Machine-learning estimates, not calculations

hafnium(IV) oxide (HfO<sub>2</sub>) (Pca2<sub>1</sub>, no. 29), cobalt interstitial migration, polar orthorhombic, +1 charge state / estimated r2SCAN / migration barrier 2.02 eV
carbon (C) (Fd-3m, no. 227), boron interstitial migration, diamond-cubic, +3 charge state / estimated r2SCAN / migration barrier 1.26 eV
carborundum (SiC) (P6<sub>3</sub>mc, no. 186), vacancy-assisted diffusion of substitutional cadmium on carbon sites, 4H, neutral / ML-estimated r2SCAN / migration barrier 4.89 eV
aluminum(III) oxide (Al<sub>2</sub>O<sub>3</sub>) (C2/m, no. 12), nitrogen interstitial migration, θ-phase, +3 charge state / surrogate HSE06 / migration barrier 1.08 eV